{"formula": "FeCoAg2", "sg": "P4/mmm, no. 123", "xc": "ML-DFT (r2SCAN)", "Fermi-level density of states [per eV per atom]": 0.459}
{"formula": "Ba3Pt2Bi3", "sg": "Cmcm, no. 63", "xc": "ML-r²SCAN+rVV10", "Fermi-level density of states [per eV per atom]": 0.339}
{"formula": "Ca3Mg7In4", "sg": "C2/m, no. 12", "xc": "ML-DFT (r2SCAN)", "Fermi-level density of states [per eV per atom]": 0.418}
{"formula": "BaPd2Zn", "sg": "Pmmn", "xc": "ML-DFT (r2SCAN)", "Fermi-level density of states [per eV per atom]": 0.381}